Estimates, from a fitted model

For each compound: ML-estimated effective mass [m0]; ML-estimated volume per atom [Å³]
Hf3Ga2O9 is 0.58 11.37
Ca2.97Ba0.03N2 is 0.332 18.64
Zn0.05Hg0.95Al2Se4 is 0.196 25.1
Cu2In4Sr7As10 is 0.140 26.1
Cd1.15In1.6Fe0.1Pt0.15O4 is 0.270 13.15
Ag3NbSe4 is 1.15 27.5
Be4Mg5N6 is 0.446 9.32
GaZn2AlO5 is 0.308 10.72